TaTi3C4 (Cmmm, No. 65), (132)-oriented surface; ML-r²SCAN; r²SCAN ΔE_ads(O) 0.24 eV
face-centered cubic Au, W as a dilute alloying solute; ML-r²SCAN; solution energy relative to the elemental solute 2.44 eV
TiGa3/AlGaSb2(110); ML-r²SCAN; specific interface energy γi 1.09 J/m²
gallium arsenide channel with an a-Nb0.9Si0.1O2.45 dielectric; ML-r2SCAN with hybrid band edges (remark: a learned potential made the glass; this method failed a lab check); conduction band offset (Nb0.9Si0.1O2.45 relative to GaAs) 0.56 eV
a-Mg36Si41Se23 (at.%); ML-r2SCAN+rVV10 (remark: a learned potential made the glass); volumetric mass density 2.95 g cm⁻³
ordered ZnSe0.5Te0.5 (P-4m2, No. 115); ML-r2SCAN, quasi-harmonic to first order; average linear CTE at 300 K (r2SCAN) 8.3 ppm/°C
MoAgRbO4 (Cc, No. 9), F_O; ML-r2SCAN with HSE06 band edges (remark: further charges may be stable); trap level Et − Ev (0/+) 2.63 eV
ZnNi4C (Cmmm, No. 65); ML-r²SCAN; bulk modulus K 210 GPa
BiTi15Ta3Lu2C13 (P3, No. 143); ML-r²SCAN; bare plasma frequency ωpl 2.32 eV
titanium dioxide (100) (P4_2/mnm)/hexagonal silicon nitride (11-20), fit 3; ML-r2SCAN+rVV10 (remark: this method failed a lab check); work of separation 2.19 J/m²
trigonal BaMg2As2(0001)/hexagonal cadmium selenide (10-10); ML-r2SCAN+rVV10 (remark: this method failed a lab check); work of separation 0.74 J/m²
C2/m CuAl(001) on P63mc GaN(0001)A; ML-r2SCAN+rVV10 with HSE06 band edges (remark: this method failed a lab check); n-SBH 1.06 eV
orthorhombic YCuS2(100)/rhombohedral magnesium titanate (01-12), fit 2; ML-r2SCAN+rVV10 (remark: this method failed a lab check); work of separation 0.96 J/m²
orthorhombic lead zirconate (011)/tetragonal silver indium telluride (001) heterostructure; ML-r2SCAN+rVV10 with HSE06 band edges; valence band discontinuity ΔEv (positive if higher in PbZrO3) -1.70 eV
Bi3La6As2Sb (C2/m, No. 12); ML-r2SCAN+rVV10; formation energy from the elements -1.50 eV/atom
SbF3 (P-3c1, No. 165), (10-10)-oriented surface, from the bulk band edges; ML-r²SCAN; ionization potential (IP) 7.54 eV